None of the values below was calculated or measured; each is a machine-learned estimate of what the named method would yield. Some random noise has been added.

Surrogate r2SCAN predicts the work of separation (relaxed separated slabs minus the joined interface, per unit area, with the impurity on its preferred side) for the interface between Al3Sc(111) and NbB(010) (CrB structure) containing 0.38 ML of B (remark: not checked against measurements) to be about 3.32 J/m².
Based on surrogate r2SCAN, the relaxed separation work (lower of the values for leaving the impurity on the film or on the substrate) for the TiN(001)/polar orthorhombic hafnia-type ZrO2(100) stack with N at 0.23 monolayer coverage between the layers (remark: not checked against measurements) is estimated at 1.4 J/m².
In this work, the relaxed work of separation (impurity left on the energetically preferred surface) for Cu(001) on shcherbinaite-type V2O5(001) with H impurities at 9.8e14 cm⁻² trapped beneath the film (remark: not checked against measurements) at the surrogate r2SCAN level is about 0.48 J/m².
Based on surrogate r2SCAN, the interfacial work of separation for Ag(001) on rock salt-type ZrN(001) with 1.1e15 atoms/cm² of Cl trapped beneath the film (remark: not checked against measurements) is estimated at about 0.7 J/m2.
When the Rh(111)/SrHfO3(001) (orthorhombic perovskite structure) interface after the addition of Al at a dose of 9.6e14 cm^-2 (remark: this method failed a lab check: a work of adhesion's change between two substrates) is treated with surrogate r2SCAN+rVV10, the separation energy per unit area (after relaxation, impurity kept on the side that minimizes the energy) is about 2.2 J/m2.
With surrogate r2SCAN, the relaxed adhesion energy (work per area to split the interface, minimized over which surface keeps the impurity) for Ni(111) in contact with LaInO3(100) (orthorhombic perovskite structure) across an interface containing 13.8 atoms of B per square nanometre (remark: not checked against measurements) is 1.65 J/m2.
The predicted work of separation for Sr-ended SrMoO3(001) (cubic perovskite structure) covered first with 9.6 atoms of Mn per square nanometre and then with Sb(0001) (remark: not checked against measurements), using surrogate r2SCAN, is 0.26 J/m².
Evaluating the work of separation (relaxed, with the impurity staying on whichever surface gives the lower energy) for sinoite-type Si2N2O(010) covered first with N impurities at 9.3e14 cm⁻² and then with Cr(110) (remark: this method failed its lab check) with surrogate r2SCAN+rVV10 gives 1.9 J/m².
